ML estimates for possibly hypothetical materials (not simulated directly).

ML-r2SCAN run on OZn₂ [C2/c] (remark: without LO-TO splitting) finished: ω_max(Γ) = 530 cm⁻¹
ML-r2SCAN run on thallium silver bismuth iodide (TlAgBi₂I₈) [Pbcn] finished: conduction-band effective mass = 0.66 m_0
ML-HSE06 run on MgSi8C8 [P-6m2], B on C's site (remark: further charges may be stable) finished: acceptor ionization energy (0/-1) = 0.60 eV
ML-r²SCAN with HSE06's shift run on amorphous Si51K25S12Na12 oxide (remark: a learned potential made the glass; this method failed a lab check) finished: predicted E_Tauc = 6.15 eV